Estimates, from a fitted model

Each compound, then its ML-estimated bulk modulus B [GPa]
MnCO1.2Cl1.8: 24.1
Tl3Gd14Pd6O36: 158
Bi2SeO6: 95
Mn5Si3Ge2: 142
Os0.9Ru0.1Si2: 219
Sr2ZnReS6: 59
BIO: 12.9
Ca0.99Sr0.01CO3: 70
KBa2V3O10: 42.7
Pt3Se: 155
AgS2: 59
Ni2.89Ir0.15Al0.88Ta0.08: 190
CuNi5 (#12): 176
InIrNb2: 199
Ho3Fe7Cu2S15: 75
MnNi3O6: 172